Output of a DFT surrogate for real and hypothetical materials (not calculations):

Compound & Symmetry & Case & Theory & Remark & Result \\
\hline
amorphous Ni75Si22P3 & - & - & ML-r²SCAN & a learned potential made the glass; the modulus is about 15% above a fully relaxed glass's & E-modulus 128 GPa \\
RbAuO2 & Pmmm, #47 & - & ML-HSE & - & electronic part of the relative permittivity (εel) 3.75 \\
(010)-oriented LiPr2(SiN2)2F3 surface & C2/c, #15 & - & ML-r²SCAN & - & surface energy 1.13 J/m² \\
Sc3TiO6 & P21/m, #11 & - & ML-r2SCAN0 & - & electronic part of the relative permittivity (εel) 4.38 \\
monolayer MoSe2 on Pd(111) & - & - & ML-r2SCAN+rVV10 with HSE06 band edges & this method failed a lab check & n-SBH 1.01 eV \\
interface between Ru2B3 and GaAs (110) & - & - & ML-r²SCAN & - & interfacial energy 1.30 J/m² \\
PVO5 & Pnma & (011) surface, from the bulk band edges & ML-HSE & - & ionisation energy 10.14 eV \\
Ruddlesden–Popper BaLa2In2O7 & - & calcium substitutional on indium (Ca(In)) & ML-HSE & further charges may be stable & charge-state transition level (1+/0) referenced to the VBM 0.31 eV \\
SrCaNbWO6 & Fm-3m & - & ML-r2SCAN+U and HSE06 & - & ε(0) 26.6 \\
BaTa2O6 & C2221, #20 & V(Ba) migration, ion charge: 2, path: the easiest & ML-r2SCAN on a learned potential's paths & - & barrier height for migration 2.21 eV \\
GaAl4As5 & Cmc21 & As on Al's site & ML-HSE & further charges may be stable & charge-state transition level (1+/0) referenced to the VBM 1.02 eV \\
Y2Si2O7 (110)/Tl (0001) interface & - & - & ML-r2SCAN+rVV10 & this method failed a lab check & work of separation W_sep 0.48 J/m² \\
Sr2O(GeN2) & R-3m, #166 & lithium substitutional on strontium (Li(Sr)) & ML-r2SCAN with HSE06 band edges & further charges may be stable & charge-state transition level (0/1−) referenced to the VBM 0.79 eV \\
cubic PdCu3 (110)/orthorhombic BeAl2O4 (100) interface & - & - & ML-r2SCAN+rVV10 with HSE06 band edges & this method failed a lab check & n-SBH 5.08 eV \\
interface between Zr6FeAl2 and 4H-SiC (0001) & - & - & ML-r2SCAN with HSE06 band edges & this method failed a lab check & n-SBH 0.94 eV \\
Cs5AsS4Br2 & Amm2, #38 & - & ML-r2SCAN+rVV10 & - & ΔHf -1.37 eV/atom \\
(211)-oriented Cs2RbTlP4S12 surface & Pmma, #51 & - & ML-r²SCAN & - & surface energy 0.14 J/m² \\
Zr35Ti36IrZn36 & R-3m, #166 & - & ML-r²SCAN & - & predicted VBM–CBM gap 0.00 eV \\
RbLiSeO4 & P21/c, #14 & - & ML-r²SCAN & - & ε(0) 5.79 \\
Mg5Ag2SbBr9 & Pnma, #62 & - & ML-GW (G0W0 from r2SCAN) & - & predicted VBM–CBM gap 2.74 eV \\
HfZrIn2Pd2Pt2 & F-43m, #216 & - & ML-r²SCAN & - & compression modulus 164 GPa \\
amorphous Al61Ga28W11 oxide & - & - & ML-r²SCAN & a learned potential made the glass & low-frequency dielectric constant 9.5 \\
hexagonal LaCu2 (10-11)/cubic ScPtSb (110) interface & - & - & ML-r2SCAN+rVV10 with HSE06 band edges & this method failed a lab check & n-SBH 0.84 eV \\
Ba7CaMg12Ge16 & P4/m & - & ML-r²SCAN & - & predicted VBM–CBM gap 0.00 eV \\
(152)-oriented Y3AuZn3 surface & Imm2, #44 & - & ML-r²SCAN & - & work function 3.44 eV \\
(0001)-oriented NiAgBi2 surface & P-3m1, #164 & - & ML-r²SCAN & - & work function 3.98 eV \\
Bi & R-3m, #166 & Rh in dilute solid solution & ML-r2SCAN+rVV10 & - & heat of solution ΔH_sol from the pure element 1.18 eV \\
CaPdGa2 & Cmcm, #63 & - & ML-r²SCAN & - & ħω_p (r²SCAN) 5.20 eV \\
PbMnF6 & Fm-3m, #225 & - & ML-HSE & - & predicted VBM–CBM gap 3.86 eV \\
Hf6Cu2Te10S & P422, #89 & - & ML-r²SCAN & - & predicted VBM–CBM gap 0.00 eV \\
Si0.53125Ge0.46875/Si0.5Ge0.5 on Si0.25Ge0.75(001) & - & - & ML-HSE06 with spin–orbit coupling & this method failed a lab check & conduction band offset ΔEc (positive if lower in Si0.53125Ge0.46875) 0.03 eV \\
NaFe(SeO4)(OH) & P21/c, #14 & - & ML-r2SCAN+U & - & predicted VBM–CBM gap 2.40 eV \\